Estimates for ideal, clean interfaces

estimated r2SCAN+rVV10 run on niobium(110) on yttrium dodecaboride (111) finished: work per unit area to separate the interface into two free surfaces = 7 J/m^2
estimated r2SCAN+rVV10 run on Mo3Al2C(110) on zinc germanium arsenide (110) (remark: this method failed a lab check: work of separation) finished: work per unit area to separate the interface into two free surfaces = 2.17 J/m^2